Estimates, from a fitted model

ML-estimated Debye temperature [K]
SnMgSr₃O₆ [No. 167] is 438
PbLi₁₂Br₂O₁₄ is 487
Sr0.3Ba0.7Cu2Sb2 [P4/nmm] is 240
Sr₃In₁.₁₇Co₀.₈₃O₆ is 390
Pb₅Ba is 121
Ru₆Ag₃V₁₀Ca₂Li is 327
EuGe₄Ni is 282
In₂RuY₆ is 246
AsPOs is 470
MnP3Rh is 497
Sn₃Mg₈C is 398
Ba₂Cu₂MgSe₂O₂ is 273
InGa is 159
HgLi₂I₄ [No. 82] is 109
Ni₄TbH is 376
Ni₂AlC is 447